Estimates from a network trained on simulations for materials that may not exist (not calculations)

When the (101) surface of BaSrO2 (Pnma) (from the bulk band edges) is calculated with ML-DFT-HSE06, the ionisation energy is 3.61 eV. When the (110) surface of NaTaO3 (Pm-3m) (from the bulk band edges) is calculated with ML-DFT-HSE06, the ionisation energy is 7.80 eV. When the (001) surface of Tm2OSe2 (P21/c) (from the bulk band edges) is calculated with ML-DFT-r2SCAN (remark: 4f levels left out), the ionisation energy is 6.20 eV. We ran ML-DFT-r2SCAN on the (11-20) surface of Bi6SeO12 (R-3) (from the bulk band edges) and found that its ionisation energy is 4.95 eV. When the (010) surface of SrSc2TiO6 (P21/c) (from the bulk band edges) is calculated with ML-DFT-r2SCAN, the ionisation energy is 6.14 eV. When the (10-3) surface of C24H14O (#4) (from the bulk band edges) is calculated with ML-DFT-HSE06, the ionisation energy is 5.53 eV. We ran ML-r²SCAN+rVV10 on the (10-13) surface of Li3Bi (#194) (from the bulk band edges) and found that its ionisation energy is 3.36 eV. When the (110) surface of CaFeCoO4 (#63) (from the bulk band edges) is calculated with ML-DFT-HSE06, the ionisation energy is 4.97 eV. When the (21-30) surface of NiO (P63mc) (from the bulk band edges) is calculated with ML-DFT-r2SCAN, the ionisation energy is 5.31 eV. When the (010) surface of K2LiFeO3 (#67) (from the bulk band edges) is calculated with ML-DFT-r2SCAN, the ionisation energy is 2.88 eV. When the (103) surface of ZnSnP2 (#122) (from the bulk band edges) is calculated with ML-r²SCAN+rVV10, the ionisation energy is 5.28 eV. When the (001) surface of GaBiS3 (#62) (from the bulk band edges) is calculated with ML-DFT-HSE06, the ionisation energy is 6.52 eV. We ran ML-r²SCAN+rVV10 on the (110) surface of Be4P2Te (#137) (from the bulk band edges) and found that its ionisation energy is 4.95 eV. We ran ML-DFT-r2SCAN on the (112) surface of BaBiO4 (#88) (from the bulk band edges) and found that its ionisation energy is 6.30 eV. We ran ML-DFT-r2SCAN on the (011) surface of CaSiO3 (P21/m) (from the bulk band edges) and found that its ionisation energy is 6.67 eV. We ran ML-DFT-r2SCAN on the (100) surface of SrCu(O2)2 (#12) (from the bulk band edges) and found that its ionisation energy is 5.53 eV. We ran ML-DFT-HSE06 on the (11-1) surface of BaMoS4 (#14) (from the bulk band edges) and found that its ionisation energy is 6.27 eV. When the (10-3) surface of Sr3Al2O8 (#4) (from the bulk band edges) is calculated with ML-DFT-HSE06, the ionisation energy is 6.08 eV. When the (010) surface of Ba10Li2Sb5P3 (#25) (from the bulk band edges) is calculated with ML-r²SCAN+rVV10, the ionisation energy is 2.68 eV. We ran ML-r²SCAN+rVV10 on the (131) surface of BiMnSbS4 (Cmc21) (from the bulk band edges) and found that its ionisation energy is 5.32 eV. We ran ML-DFT-r2SCAN on the (110) surface of Ca2GaSbO6 (Fm-3m) (from the bulk band edges) and found that its ionisation energy is 7.30 eV. We ran ML-DFT-HSE06 on the (311) surface of SrP6N12H4 (Cmce) (from the bulk band edges) and found that its ionisation energy is 7.10 eV. We ran ML-r²SCAN+rVV10 on the (001) surface of Cu2HgSiSe4 (#121) (from the bulk band edges) and found that its ionisation energy is 4.81 eV. We ran ML-DFT-HSE06 on the (10-2) surface of AgZnPSe4 (#14) (from the bulk band edges) and found that its ionisation energy is 6.10 eV. When the (001) surface of B11As8P3 (#12) (from the bulk band edges) is calculated with ML-DFT-HSE06, the ionisation energy is 5.22 eV. We ran ML-DFT-HSE06 on the (011) surface of InBi7O12 (#15) (from the bulk band edges) and found that its ionisation energy is 5.69 eV. When the (100) surface of CsGdF4 (P21/m) (from the bulk band edges) is calculated with ML-DFT-r2SCAN, the ionisation energy is 6.53 eV. When the (013) surface of ZrOSe (#38) (from the bulk band edges) is calculated with ML-DFT-r2SCAN, the ionisation energy is 5.92 eV. When the (100) surface of AgPdNbO4 (#5) (from the bulk band edges) is calculated with ML-DFT-HSE06, the ionisation energy is 5.88 eV. We ran ML-DFT-HSE06 on the (110) surface of Zn2GeO4 (#62) (from the bulk band edges) and found that its ionisation energy is 9.28 eV. We ran ML-DFT-HSE06 on the (111) surface of Sr2YTaO6 (#225) (from the bulk band edges) and found that its ionisation energy is 3.80 eV. When the (110) surface of chalcopyrite ZnGeN2 (from the bulk band edges) is calculated with ML-DFT-r2SCAN, the ionisation energy is 6.20 eV.